Predictions of a model fitted to DFT for possibly hypothetical materials (not simulated directly).

ML-HSE06+SOC run on Si0.65625Ge0.28125Sn0.0625/Si1−xGex (x = 0.5625) heterostructure, strained to Si0.75Ge0.25 (110) (remark: this method failed a lab check) finished: valence band step from the second layer to the first layer = -0.06 eV
ML-r²SCAN+rVV10 run on Sr3Ta2WCl18 (space group #148) finished: estimated band-gap energy = 0.55 eV
ML-r²SCAN+rVV10 run on amorphous Fe68Na32 oxide (remark: a learned potential made the glass) finished: formation energy E_f = -1.99 eV per atom
ML-r²SCAN+rVV10 run on SnHf7Si7O27(BO3)(O2) (space group #6), (001) slab finished: surface energy σ = 1.21 J/m²
ML-r²SCAN+rVV10 run on Cr2SiSe5 (space group #11), neutral V_Si defect, under silicon-rich conditions finished: E_form = 2.93 eV
ML-r²SCAN run on Mg7ZnPt24 (space group Pmmm) (remark: without LO-TO splitting) finished: maximum zone-center phonon frequency (no LO-TO splitting) = 253 1/cm
ML-r²SCAN run on crystalline Ti3HfN4/a-ZrO2 interface, with 7 interfacial O atoms per nm² (remark: a learned potential made the glass; this method failed a lab check) finished: effective gate work function φm,eff = 4.95 eV
ML-r²SCAN with HSE06's shift run on amorphous B58Mg18Al14Si10 oxide (remark: a learned potential made the glass; this method failed a lab check) finished: estimated Tauc-plot optical bandgap = 7.06 eV
an ML model of a dielectric-dependent hybrid+SOC run on YScO3/PbSnO3 heterostructure, strained to BiSc0.25In0.75O3 (001) (remark: this method failed a lab check) finished: valence band step from the second layer to the first layer = -0.45 eV
ML-r²SCAN run on Nb3Pt/Cd2SeTe(110) metal-semiconductor junction finished: interfacial energy γ = 0.96 J/m²
ML-r²SCAN run on Ag8Sc2Zn (space group #71) finished: estimated band-gap energy = 0.00 eV
ML-HSE06 on a learned potential's paths run on Ruddlesden-Popper dicalcium manganate (space group #142), vacancy-mediated O self-diffusion, ion charge: -2, path: the easiest finished: migration energy = 0.85 eV
an ML model of a learned potential run on amorphous S29As12Si15Se25Te19 finished: mass density = 3.46 g/cm³
ML-r²SCAN run on Sc12TaTi3Pd16 (space group #139) finished: formation energy from the elements = -0.77 eV per atom
ML-r²SCAN run on Ca6Tl2Cd2Ni8O27 (space group #204) finished: K0 = 156 GPa
ML-r²SCAN run on Mo (space group Im-3m), dilute Sn solute finished: solution enthalpy referenced to the pure solute element = 0.58 eV
ML-r²SCAN run on amorphous Zr56Pd44 (remark: a learned potential made the glass; the modulus is about 15% above a fully relaxed glass's) finished: Young's modulus E = 77 GPa
ML-r²SCAN+rVV10 run on Zr2PuSe3I4 (space group #8) finished: K0 = 19.9 GPa
ML-r²SCAN run on CaAc2NiAs2O10 (space group C2/c) finished: formation energy from the elements = -2.50 eV per atom
ML-r²SCAN run on Ti12Fe5Co5Rh2 (space group P-6m2) finished: estimated band-gap energy = 0.00 eV
ML-RPBE run on ZrAgRh (space group #62), (001) slab finished: oxygen adsorption energy calculated with the RPBE functional = -0.25 eV
ML-HSE run on Ag3AsSe4 (space group #31), Pt_As defect (remark: further charges may be stable) finished: (−1/0) acceptor level above the valence band = 0.57 eV
ML-r²SCAN run on ZnSnSb2 (zinc tin antimonide) (space group #122), (105) slab, from the bulk band edges finished: E_vac − E_VBM = 4.54 eV
ML-HSE run on La3AsSe6 (space group #36), As_La defect (remark: further charges may be stable) finished: (0/+1) donor level above the valence band = 0.29 eV
ML-r²SCAN run on Sr3Al3Ge2 (space group Cmcm) finished: ħω_p = 2.39 eV
ML-r²SCAN+rVV10 with HSE06 band edges run on P42/mnm MnO2(110) on P4/n SrBr2(001) finished: valence band step from the substrate to the film = -0.47 eV
ML-r²SCAN run on C14H19N7 (space group #2), (-112) slab finished: surface energy σ = 0.08 J/m²
ML-HSE run on Ca4SnBi4 (space group #218), Ca_i defect (remark: further charges may be stable) finished: (0/+1) donor level above the valence band = 0.55 eV
ML-r²SCAN run on Ti3PIr2In2Al (space group #38) finished: ħω_p = 1.51 eV
ML-r²SCANh run on Mg2SnSiP4 (space group #82) (remark: without LO-TO splitting) finished: maximum zone-center phonon frequency (no LO-TO splitting) = 454 1/cm
ML-r²SCAN run on CsLaP2S6 (space group #14) finished: r2SCAN high-frequency relative permittivity = 4.49
ML-r²SCAN+rVV10 run on C18H24Sr6MgS4 (space group #5) finished: electron effective mass = 2.09 m_0